# Predictions of a model fitted to DFT for known or invented materials (not calculations)

| Compound | Symmetry | System | Functional | Result |
|---|---|---|---|---|
| intermetallic Hf7Mg12Pd | I-4m2, #119 | (116)-oriented surface | ML-r2SCAN meta-GGA | DFT-r2SCAN NH3 adsorption energy -1.12 eV |
| intermetallic Cu2Au2Zn | C2/m, #12 | (100)-oriented surface | an ML model of the study of adsorption in HSE06+D4 (starting from r2SCAN's structures) | HSE06+D4 adsorption energy of nitrogen 1.91 eV |
| V6Mo5Mn | Immm | (001) surface | ML-RPBE | adsorption energy of CH3 calculated with the RPBE functional 0.12 eV |
| intermetallic Ti4Nb2Bi | C2, #5 | (110)-oriented surface | an ML model of the study of adsorption in HSE06 (starting from r2SCAN's structures) | sulfur adsorption energy calculated with the HSE06 hybrid functional -3.62 eV |
| Ca2WO5 (calcium tungsten oxide) | Pnma, #62 | (001)-oriented surface | ML-RPBE | RPBE-calculated oxygen adsorption energy ΔE_O* 2.95 eV |
| intermetallic Fe5Al3Sc2 | P4/mbm, #127 | (110)-oriented surface | ML-r2SCAN meta-GGA | r²SCAN ΔE_ads(F) -2.41 eV |
| Mo5GaC2 (molybdenum gallium carbide) | Immm, #71 | (001)-oriented surface | an ML model of the study of adsorption in HSE06+D4 (starting from r2SCAN's structures) | HSE06+D4 adsorption energy of oxygen -1.16 eV |
| TmTaGe (thulium tantalum germanide) | P4/nmm, #129 | (001)-oriented surface | ML-r2SCAN meta-GGA | r²SCAN ΔE_ads(H) -0.55 eV |
| Y3Ni3Ge6PtC | Cmcm, #63 | (131)-oriented surface | ML-r2SCAN meta-GGA | r²SCAN ΔE_ads(H) -0.39 eV |
| Mg2In2S5 | P-3m1 | (11-21) surface | ML-r2SCAN meta-GGA | r²SCAN ΔE_ads(F) 0.18 eV |
| Cu3Si | Cmcm | (001) surface | ML-r2SCAN meta-GGA | r²SCAN ΔE_ads(F) -0.77 eV |
| Ru4Ag15Cu6Nb2Sc2 | R-3m, #166 | (10-17)-oriented surface | ML-RPBE | RPBE-calculated hydrogen adsorption energy ΔE_H* -0.39 eV |